Estimates for ideal, clean interfaces

## Zr(0001) on LiTaO3(11−20) (lithium niobate structure)
surrogate r2SCAN+rVV10 results
remark: this method failed a lab check: a work of adhesion's change between two substrates
interfacial work of separation: 2.52 J m-2

## tetragonal BaHfN₂ (001) with a cubic ScPd₃ (111) overlayer
surrogate r2SCAN+rVV10 results
remark: this method failed a lab check: work of separation
interfacial work of separation: 1.2 J m-2

## Cr (110) coating on YTaO₄ (010) (M′-fergusonite structure)
surrogate r2SCAN+rVV10 results
remark: this method failed a lab check: a work of adhesion's change between two substrates
interfacial work of separation: 1.48 J m-2

## trigonal SrMg₂N₂ (0001) with a L12 CuAu₃ (111) overlayer
surrogate r2SCAN+rVV10 results
remark: this method failed a lab check: work of separation
interfacial work of separation: 1.43 J m-2